Estimates, from a fitted model

Columns: ML-estimated lattice parameter c [nm]; ML-estimated highest optical mode frequency [cm⁻¹]
MoFeLuO6 (#147), 0.641 888
SmSrAs2Cu (#164), 0.847 212
CePd2.04Ge1.96 (#139), 1.000 243
Zr3NbTl2C2 (P3m1), 1.349 580
Al10V3 (#194), 0.813 386
Al2HoBaO5 (#123), 0.885 797
Ba4NaP3O12 (#122), 1.293 1100
Mn0.9024Ni0.0376Ge0.85Bi1.99Te5 (#164), 2.345 167
ZnTmAsO (#129), 0.976 473
Sn5Ru6B2 (P-62m), 0.601 554
BaZnSn0.75Ge0.25 (#194), 1.203 192